Estimates from a network trained on simulations for materials that may not exist

ML-r2SCAN+rVV10 gives tetragonal LaTa$_{2}$Cu$_{2}$O$_{4}$S$_{2}$ (#139) a Drude plasma frequency of 2.52 eV.
ML-r²SCAN gives the (0001) surface of Ta2CAs2 (R-3m) an E$_{ad}$ of F using r²SCAN of 1.04 eV.